ML-r2SCAN+rVV10 predicts that Ca₂TlSbO₆ (P2₁/c) has a hole eff. mass of 2.56 mₑ.